Machine-learning estimates, not calculations

surrogate HSE06 predicts that a nearest-neighbor pair of a Ta_Hf substitution and a Fe_Hf substitution in monoclinic HfO2 (remark: shallow levels aren't counted) has a CBM-referenced depth of ε(+1/0) of 4.79 eV.